These calculated values have been blurred a little, so none is exact

When a nearest-neighbor pair of a V_O vacancy and substitutional Al on the Hf sublattice in monoclinic HfO2 is calculated with approximate HSE06, the energy lowering upon pairing, Al_Hf(-1) + v_O(+1) → Al_Hf–v_O(0) is 0.67 eV. When Co(i)(+3) in Al2O3 (corundum) is calculated with approximate r2SCAN (remark: At the highest saddle the closed shell isn't the lowest electronic state; If the spin changes on the way, to 4 unpaired electrons, the barrier in r2SCAN in the smaller cell could be as low as 4.15 eV; If the spin changes on the way, to 2 unpaired electrons, the barrier in r2SCAN could be as low as 3.87 eV; If the spin changes on the way, to 2 unpaired electrons, the barrier in HSE06 could be as low as 3.60 eV), the long-range migration barrier (along [0 0 1]) is 4.12 eV. We ran approximate HSE06 on Al occupying one Si site immediately neighbouring the Cr_i defect in silicon and found that its binding energy with pair and constituents neutral is 1.63 eV. When N on O's site next to a vacancy of O in ZrSiO4 (space group I41/amd) is calculated with approximate HSE06 (remark: N_O–v_O(+1) has rearranged away from the named sites), the binding energy for N_O(-1) + v_O(+2) → N_O–v_O(+1) is 1.35 eV. When the nearest-neighbour pair of the F interstitial and S occupying one C site in 4H-SiC (space group P63mc) is calculated with approximate HSE06, the complex binding energy with E_F at the valence band's top is -0.68 eV. We ran approximate HSE06 on interstitial In atoms in the +3 charge state in hexagonal La2O3 (remark: The lowest form's or the saddle's largest moves, in the smaller cell and then in HSE06, add up to over 0.8 Å, so HSE06's value is less sure) and found that its hopping barrier for long-range diffusion (within the (0 0 1) plane) is 0.97 eV. When the 1NN complex of a vacancy on the Si sublattice with a single C atom replacing Si in α-quartz SiO2 is calculated with approximate HSE06 (remark: C_Si–v_Si(-3) may not be converged; C_Si–v_Si(-4) may not be converged; C_Si–v_Si can rearrange into a lower defect), the ε(-3/-4) above the valence band maximum is 5.73 eV. We ran approximate HSE06 on the Cu_Ga-Si_As complex in zinc-blende GaAs (remark: Cu_Ga–Si_As can rearrange into a lower defect) and found that its binding energy at E_F = the valence band's top is 0.2 eV.